formula & space group & method & result \\
\hline
O3 Te1 Zn1 & P2₁ & ML-DFT-r2SCAN & Debye temperature 265 K \\
Ga3 Mg2 Mn1 Sc2 & R3̄ & ML-DFT-r2SCAN & unscreened plasma energy of free electrons 2.76 eV \\